Estimated by a model fitted to DFT

Within estimated r2SCAN+rVV10, a hexagonal Pr(0001)/hexagonal LiPd(0001) junction is found to have a work of interfacial separation of 2.98 J/m2.

Fd-3m LuIr2(100) on P4/mmm FePt(100) was studied in estimated r2SCAN+rVV10, where its work of interfacial separation equals 4.15 J/m2.

Within estimated r2SCAN+rVV10, I4/mmm TiGa3(112) on Pnma LaBO3(101) (remark: this method failed a lab check: work of separation) is found to have a work of interfacial separation of 1.1 J/m2.

a cubic Si(111)/cubic LaN(100) junction was studied in estimated r2SCAN+rVV10, where its work of interfacial separation equals 1.59 J/m2.

P-62m Pd2Si(10-10) on P63/mmc Nb2GaC(10-10) was studied in estimated r2SCAN+rVV10, where its work of interfacial separation equals 2.42 J/m2.

Within estimated r2SCAN+rVV10, Fd-3m ZnGa2O4(100) on I4/m Ba2CaWO6(110) is found to have a work of interfacial separation of 2.08 J/m2.

Within estimated r2SCAN+rVV10, a bcc Cs(100)/orthorhombic BaPbO₃(121) junction (remark: this method failed a lab check: work of separation) is found to have a work of interfacial separation of 1.59 J/m2.

Within estimated r2SCAN+rVV10, P-62m CaP(10-10) on F-43m AgI(110) is found to have a work of interfacial separation of 1.08 J/m2.

a bcc Ta(110)/orthorhombic SrCaSi(001) junction was studied in estimated r2SCAN+rVV10 (remark: this method failed a lab check: work of separation), where its work of interfacial separation equals 2.02 J/m2.

Within estimated r2SCAN+rVV10, a fcc Pt(111)/tetragonal Ba₂HfS₄(001) junction (remark: this method failed a lab check: work of separation) is found to have a work of interfacial separation of 1.52 J/m2.

Within estimated r2SCAN+rVV10, a cubic LaPt₂(111)/cubic ZrIr₃(111) junction is found to have a work of interfacial separation of 4.06 J/m2.

a fcc Ag(110)/tetragonal ZnGa₂Te₄(100) junction was studied in estimated r2SCAN+rVV10 (remark: this method failed a lab check: work of separation), where its work of interfacial separation equals 0.91 J/m2.

a fcc Al(110)/cubic YB₆(111) junction was studied in estimated r2SCAN+rVV10, where its work of interfacial separation equals 1.31 J/m2.

a rhombohedral LaCuO₃(011̄2)/A15 Nb₃Te(100) junction was studied in estimated r2SCAN+rVV10, where its work of interfacial separation equals 7.5 J/m2.

a hexagonal Ti₅Si₃(0001)/hexagonal Li₃As(101̄0) junction was studied in estimated r2SCAN+rVV10 (remark: this method failed a lab check: work of separation), where its work of interfacial separation equals 1.63 J/m2.

Within estimated r2SCAN+rVV10, F-43m TiCoSb(110) on P42/mnm MgF2(101) is found to have a work of interfacial separation of 0.68 J/m2.

a cubic ZrO₂(111)/6H SiC(0001)A junction was studied in estimated r2SCAN+rVV10, where its work of interfacial separation equals 3.32 J/m2.

Within estimated r2SCAN+rVV10, a trigonal Ag₂F(101̄0)/hexagonal InGaO₃(101̄2) junction (remark: this method failed a lab check: work of separation) is found to have a work of interfacial separation of 1.16 J/m2.

a defect chalcopyrite ZnAl₂Te₄(100)/pyrite-type RuSe₂(100) junction was studied in estimated r2SCAN+rVV10, where its work of interfacial separation equals 0.63 J/m2.

Within estimated r2SCAN+rVV10, a pyrite-type RuTe₂(110)/antiperovskite Sr₃BiN(110) junction is found to have a work of interfacial separation of 1.04 J/m2.

Within estimated r2SCAN+rVV10, Ca(001)/C(001) (diamond structure) (remark: this method failed its lab check) is found to have a work of separation (WoS) of 2.49 J/m2.

a scheelite-type ZrGeO₄(001)/trigonal MgI₂(0001) junction was studied in estimated r2SCAN+rVV10, where its work of interfacial separation equals 0.32 J/m2.

Within estimated r2SCAN+rVV10, a tetragonal FePt(001)/C15 YRh₂(111) junction is found to have a work of interfacial separation of 3.63 J/m2.

a tetragonal MoO₂(100)/cubic AuZn(100) junction was studied in estimated r2SCAN+rVV10, where its work of interfacial separation equals 1.46 J/m2.

a fcc Pb(100)/cubic NiAl(110) junction was studied in estimated r2SCAN+rVV10, where its work of interfacial separation equals 1.55 J/m2.

Within estimated r2SCAN+rVV10, a tetragonal Hf₂Ge(101)/tetragonal CoSn₂(101) junction is found to have a work of interfacial separation of 2.88 J/m2.

Pm-3m TbMg(100) on Pm-3n Nb3Au(100) was studied in estimated r2SCAN+rVV10, where its work of interfacial separation equals 3.4 J/m2.

a PbFCl-type LaSF(001)/cubic ZnGa₂O₄(100) junction was studied in estimated r2SCAN+rVV10, where its work of interfacial separation equals 2.01 J/m2.

Within estimated r2SCAN+rVV10, a cubic Ir(111)/cubic ZrB₁₂(110) junction is found to have a work of interfacial separation of 5.77 J/m2.

Within estimated r2SCAN+rVV10, a fcc Ni(111)/cubic CaSe(100) junction (remark: this method failed a lab check: work of separation) is found to have a work of interfacial separation of 1.28 J/m2.

a hexagonal Ta₂GaC(0001)/cubic BaO(100) junction was studied in estimated r2SCAN+rVV10 (remark: this method failed a lab check: work of separation), where its work of interfacial separation equals 1.3 J/m2.

a hexagonal Ru(0001)/cubic LaSn₃(110) junction was studied in estimated r2SCAN+rVV10, where its work of interfacial separation equals 3 J/m2.